Estimates from a network trained on simulations for real and hypothetical materials:

tetragonal Sr8Cu2GeSi5B4O28 in P-4
functional: ML-DFT (r2SCAN)
electronic permittivity: 3.08

tetragonal K2UO2Se2 in P4/mmm
functional: ML-r²SCAN+rVV10
mean electron effective mass: 7.5 electron masses

Bi43As13Te20Se24 glass
functional: ML-r²SCAN with HSE06's shift
remark: a learned potential made the glass; this method failed a lab check
predicted Tauc gap: 0.88 eV

R-3m CsICl2(01-12) on P-3m1 Mg3Sb2(0001)
functional: ML-r²SCAN+rVV10 with HSE06 band edges
valence offset (film less substrate): -2.08 eV

orthorhombic Sr3Al2F12 in Pnnm, F self-interstitial
functional: ML-hybrid DFT (HSE06)
remark: further charges may be stable
transition level above valence band (0/-1): 2.25 eV

Ta(110) in contact with SrO-terminated SrTiO3(001)
functional: ML-r²SCAN+rVV10
remark: this method failed a lab check
work of separation: 1.41 J/m²

NbC(100)/1L-WSi2N4
functional: ML-r²SCAN+rVV10
unrelaxed work of separation: 0.43 J/m²

KHAs2O6 in P21/c
functional: ML-DFT (r2SCAN)
static dielectric constant: 6.36

HfOs contact to ZnO(000-1)
functional: ML-DFT (r2SCAN)
interface energy: -1.53 J/m²

monoclinic PbCu24Si7O32F16 in Cm
functional: ML-r²SCAN+U
shear modulus: 36.5 GPa

monolayer PtTe2 on TiS2
functional: ML-r²SCAN+rVV10 with HSE06 band edges
remark: this method failed a lab check
electron barrier: 1.03 eV

LuAlO3 in Pnma, (121) surface
functional: ML-DFT (r2SCAN)
ionization potential: 6.67 eV

Ti solute in Ta at 700 K
functional: ML-DFT (r2SCAN)
free energy of segregation to grain boundaries: -0.40 eV

tetragonal ScNbN2 in P4/mmm
functional: ML-DFT (r2SCAN)
shear modulus: 174 GPa

trigonal CaInIO6 in P-31c
functional: ML-DFT (r2SCAN)
predicted band gap: 3.07 eV

triclinic SrMn6O13 in P-1
functional: ML-r²SCAN+U
shear modulus: 56 GPa